Estimates from a network trained on simulations for possibly hypothetical materials (not first-principles results)

With ML-r²SCAN, we obtain for V6AgPd (space group Cmmm) a sunlight absorbed by an opaque piece of 35.9 %.
With ML-r²SCAN, we obtain for Sr2BiTeN6 (space group R-3) a bulk over shear modulus of 2.19.
Calculations on Zr₇Ge (space group Fm-3m) with ML-r²SCAN yield a permittivity at 633 nm (ε1) of -4.5.
Calculations on Na8CaPd (space group Cmcm) with ML-r²SCAN yield a colour CIELAB (L*) of 95.3.
Calculations on KCrSb (space group P4/nmm) with ML-r2SCAN+rVV10 yield a lead of parallel spins over the best other order of -48 meV per magnetic atom.
With ML-r²SCAN, we obtain for strontium sulphite (space group P2₁/m) a highest phonon frequency of 1048 cm-1.
Calculations on the Fr₂TeS₃ (010) surface (space group Cc) with ML-r²SCAN yield a tensile surface stress averaged over directions of 0.07 N/m.
With ML-r²SCAN, we obtain for Na4Li2Cd3Te6 (space group R-3m) (at 300 K) a lattice thermal conductivity of 0.91 W/(m K).